Surrogate-model predictions

- film of trigonal TiSe2(0001) on cubic LiI(100): ML-predicted r²SCAN+rVV10 (remark: this method failed a lab check: work of separation) interfacial work of separation 0.24 J/m2
- film of CsCl-type YAg(100) on hexagonal ScB2(11-20): ML-predicted r²SCAN+rVV10 interfacial work of separation 3.33 J/m2